# A fitted model's guesses (not calculations)

| compound | space group | theory | electron effective mass [m_0] |
|---|---|---|---|
| orthorhombic BaCa2S3 | Immm, #71 | ML-DFT-r2SCAN | 0.5 |
| triclinic Ca4ZrTi3Ge4O20 | P-1, #2 | ML-DFT-r2SCAN | 2.3 |
| monoclinic V2W3Au6Se4S10 | Pc, #7 | ML-DFT-r2SCAN | 1.6 |
| trigonal Ra3CaSn2O6 | P-3m1, #164 | ML-DFT-r2SCAN | 0.6 |
| K2GaI3 | Immm | ML-r²SCAN+rVV10 | 0.5 |
| monoclinic RbLaSnSe3 | P2_1/m, #11 | ML-r²SCAN+rVV10 | 0.5 |
| tetragonal LiTlNiF6 | P4_2nm, #102 | ML-r²SCAN+U | 0.7 |
| triclinic CuFe(CO3)2 | P-1, #2 | ML-r²SCAN+U | 10 |
| cubic K4Al4Sn19 | I-43m, #217 | ML-r²SCAN+rVV10 | 0.27 |
| tetragonal La2Hf2O5Te2 | I4/mmm, #139 | ML-r²SCAN+rVV10 | 0.8 |
| tetragonal Ag2BeGeSe4 | I-4, #82 | ML-r²SCAN+rVV10 | 0.16 |
| triclinic KAl3In2S6 | P1, #1 | ML-DFT-r2SCAN | 0.8 |
| monoclinic Se12H8Au2 | P2_1/c, #14 | ML-r²SCAN+rVV10 | 1.1 |
| orthorhombic La3CoO6 | Cmc2_1, #36 | ML-DFT-r2SCAN | 30 |
| monoclinic Sc2NiB4Pd2S12 | C2/c, #15 | ML-r²SCAN, over all directions | 1.5 |
| orthorhombic Ca(AsF6)(InF4) | Pnma, #62 | ML-DFT-r2SCAN | 0.8 |
| ThSn2O6 | Pca21 | ML-DFT-r2SCAN | 0.4 |
| tetragonal Cs2PaOCl5 | I4mm, #107 | ML-DFT-r2SCAN | 40 |
| tetragonal RaSr3Br8 | I4/mmm, #139 | ML-r²SCAN+rVV10 | 0.4 |
| tetragonal Na2TcICl5 | I4mm, #107 | ML-r²SCAN+rVV10 | 4 |
| monoclinic S3As2O6 | P2_1/c, #14 | ML-DFT-r2SCAN | 2.1 |
| orthorhombic Ba4AcSb3Se2O2 | Cmc2_1, #36 | ML-r²SCAN+rVV10 | 0.3 |
| trigonal ScNiF6 | P312, #149 | ML-r²SCAN+U | 11 |
| orthorhombic K3H2(BH4) | Cmc2_1, #36 | ML-DFT-r2SCAN | 0.9 |
| monoclinic SrIn5AgSe9 | P2_1/m, #11 | ML-r²SCAN+rVV10 | 0.16 |
| orthorhombic La2Ti5O13 | Pba2, #32 | ML-DFT-r2SCAN | 2.4 |
| monoclinic Ca3Zn2O5 | P2_1/m, #11 | ML-DFT-r2SCAN | 0.4 |
| trigonal Ca6N3HCl2 | P-3m1, #164 | ML-DFT-r2SCAN | 1.0 |
| triclinic C20H14F4Br2N4O2 | P-1, #2 | ML-r²SCAN+rVV10 | 6 |
| monoclinic CaMnRbCl5 | C2/c, #15 | ML-r²SCAN+U+rVV10 | 0.8 |
| Mg3Zn10CdSe6S8 | R-3 | ML-r²SCAN+rVV10 | 0.21 |
| monoclinic Ag2BiCl5 | C2/c, #15 | ML-r²SCAN+rVV10 | 1.2 |